Calculated results with some random noise added

Formula & Space group & Case & Method & Remark & Result \\
\hline
α-quartz SiO$_2$ & - & Zr$_{\mathrm{Si}}$ & approximate HSE & - & acceptor level (0/−) above E$_v$ 7.27 eV \\
HfO2 & Pca21 & C on O's site next to a vacancy of O & approximate HSE & the host may rearrange around C_O–v_O(+8); C_O–v_O(+8) may not be converged; the host may rearrange around C_O(+6); C_O(+6) may not be converged & binding energy (> 0 is attractive) for C$_{\mathrm{O}}^{••••••}$ + V$_{\mathrm{O}}^{••}$ -> (C$_{\mathrm{O}}$–V$_{\mathrm{O}}$)$^{••••••••}$ -1.98 eV \\